Surrogate-model predictions

formula	method	remark	W_sep [J/m2]
α-Pt2Si(101)/rhombohedral InSe(0001)	ML-estimated r2SCAN+rVV10	this method failed a lab check: work of separation	0.97
K(110) in contact with C49-type TiSi2(001)	ML-estimated r2SCAN+rVV10	this method has passed no lab check, and failed one on pairs that react	0.8